Estimated by a model fitted to DFT

Calculations on the PtCoO2(11-20)/Ti6O(0001) interface with ML-estimated r2SCAN+rVV10 yield an interfacial work of separation of 5 J/m^2.

With ML-estimated r2SCAN+rVV10, we obtain for R-3m Pt2Te3(0001) on Pm-3m LaMg(100) an interfacial work of separation of 1.8 J/m^2.

With ML-estimated r2SCAN+rVV10, we obtain for the TaO2(110)/BaAg5(10-10) interface an interfacial work of separation of 1.3 J/m^2.

Calculations on the MgSe2(100)/Pb2OClF(010) interface with ML-estimated r2SCAN+rVV10 yield an interfacial work of separation of 0.3 J/m^2.